## Na2La4Nb4VN11 (space group Pm)
ML-DFT (LDA) results
heat of formation: -1.38 eV per atom

## Sc2MgRh4AlB2 (space group P4/mmm)
ML-DFT-r2SCAN results
predicted VBM–CBM gap: 0.00 eV

## GeO3 (space group P-421m)
ML-DFT-HSE06 results
predicted VBM–CBM gap: 3.60 eV

## Cs8Cu3Cl4 (cesium copper chloride) (space group C2/m)
ML-r2SCAN+rVV10 results
plasma frequency: 1.14 eV

## body-centered tetragonal indium metal, manganese dissolved at low concentration
ML-DFT-r2SCAN results
solution enthalpy referenced to the pure solute element: 0.41 eV

## La2B12Mo2Os (space group P63/mmc)
ML-r2SCAN+rVV10 results
average linear thermal expansion coefficient at 300 K: 5.3 ×10⁻⁶ K⁻¹

## manganous sulfide (space group F-43m)
ML-r2SCAN and HSE06 results
total (electronic + ionic) dielectric constant: 7.7

## interface of β-Al1.5In0.25Ga0.25O3 with β-Al0.75In0.25GaO3 on a (010) β-Al0.75Ga1.25O3 substrate
an ML model of a dielectric-dependent hybrid + spin-orbit coupling results
remark: this method failed a lab check
valence band offset E_v(first layer) − E_v(second layer): -0.23 eV